Surrogate-model predictions

{"compound": "monoclinic HfO2", "system": "B substituting for Hf with the P_O substitutional defect as its nearest neighbour", "method": "surrogate HSE06", "binding energy at E_F = mid-gap [eV]": 2.41}
{"compound": "4H-silicon carbide", "space_group": "P63mc, #186", "system": "complex of a vanadium substitutional on Si and a Te substitutional on C", "method": "ML-HSE", "remark": "shallow levels aren't counted", "(0/+1) defect level above the top of the valence band [eV]": 2.72}
{"compound": "bixbyite In2O3", "system": "Li_i-Li_i complex", "method": "ML-estimated HSE06", "binding energy (positive if they attract) (Li_i(+1) + Li_i(+1) → Li_i–Li_i(+2)) [eV]": -0.2}